Surrogate-model predictions

compound; case; functional; remark; transition level above valence band (+2/+1) [eV]
4H-silicon carbide; defect pair of aluminum replacing silicon and antimony replacing carbon (Al_{Si}–Sb_{C}); ML-DFT-HSE06; shallow levels aren't counted; 0.18